Learned estimates of DFT results for real and hypothetical materials (not first-principles results)

With ML-r2SCAN with HSE06 band edges, we obtain for PtTe/diamond (111) (remark: this method failed a lab check) a hole barrier height of 1.26 eV. With ML-r²SCAN, we obtain for TiCr3Rh12 [P4/mmm] a spin polarization of the current of 0 %. With ML-r²SCAN, we obtain for orthorhombic BaCu<sub>4</sub>Ga [Cmmm] a compressional wave velocity of 3.89 km/s. With ML-HSE, we obtain for orthorhombic CsHgLiO<sub>7</sub>P<sub>2</sub> [Pmc2<sub>1</sub>] a predicted minimum direct band gap of 4.27 eV. With ML-r2SCAN+rVV10 with HSE06 band edges, we obtain for a Sb-for-Ge substitution in rhombohedral ordered Sn<sub>0.125</sub>Ge<sub>0.875</sub>Te [R3m] (in the growth environment that most promotes this defect) (remark: further charges may be stable) an E<sub>f</sub>(q = 0, E<sub>F</sub> = E<sub>VBM</sub>) of 0.79 eV. Calculations on orthorhombic Al<sub>2</sub>AuB<sub>6</sub>Ru [Cmcm] with ML-r²SCAN yield a reflectivity at 550 nm of 44.7 %. With ML-r²SCAN, we obtain for tetragonal CaGe<sub>2</sub>IrMn [I-4m2] a solar energy absorption of an opaque layer of 51.3 %. With ML-r²SCAN, we obtain for trigonal B<sub>2</sub>FO<sub>4</sub>Sb [P3<sub>2</sub>] a Fröhlich coupling constant α for holes of 6.1. With ML-r²SCAN, we obtain for orthorhombic AgAl<sub>4</sub>Y [Pmma] a colour parameter L* of 84.8. With ML-r2SCAN+rVV10, we obtain for monoclinic CaLa<sub>4</sub>Pt<sub>8</sub>Y<sub>3</sub> [Pm] an imaginary part of the dielectric constant due to interband transitions at 2 eV of 13.8. With ML-r²SCAN, we obtain for monoclinic Ba<sub>3</sub>In<sub>2</sub>Zn<sub>3</sub> [P2] a reflectivity at 550 nm of 50.7 %. Calculations on orthorhombic La<sub>2</sub>O<sub>4</sub>SeTi [Pbcm] with ML-r²SCAN yield a vibrational free energy at 1000 K of -287 meV atom⁻¹. Calculations on rhombohedral AsCdO<sub>6</sub>Ta [R-3m] with ML-r2SCAN+rVV10 yield a DFT+SOC formation energy of -2.01 eV/atom. Calculations on a cubic Cs<sub>2</sub>SnCl<sub>6</sub> (100)/tetragonal SnO<sub>2</sub> (100) junction with ML-r2SCAN+rVV10 with HSE06 band edges yield an electron barrier from SnO<sub>2</sub> into Cs<sub>2</sub>SnCl<sub>6</sub> of 2.78 eV. With ML-r²SCAN, we obtain for Sc2Al16SiGeAu8 [P312] a 33 component of the elastic stiffness tensor in Voigt notation of 173 GPa. With ML-r²SCAN, we obtain for AlCo3Si8 [Pm-3m] an energetic preference for ferromagnetism over the lowest-lying alternative ordering of 1 meV per magnetic atom.